Machine-learning estimates, not calculations

- SiC, +1 state of O_Si–V_Si pair, 3C: ML-predicted r2SCAN migration barrier 7.06 eV